KNbS4 (I4_1/a) by ML-r2SCAN → T_D 213 K
Cl15H9K4Si5 (P-1) by ML-r²SCAN+rVV10 → T_D 191 K
SrV4NiPd3F30 (P1) by ML-r²SCAN+U → T_D 273 K
MgLiCd (P-62m) by ML-r2SCAN → T_D 299 K
AsNbS13Sc10 (I2_12_12_1) by ML-r2SCAN → T_D 456 K
Al2GdLaO7Sr (I4/mmm) by ML-r2SCAN → T_D 610 K
AgRh4Sc5 (P4/mmm) by ML-r2SCAN → T_D 352 K
InO6Sr2Ti (P2_1/c) by ML-r2SCAN → T_D 454 K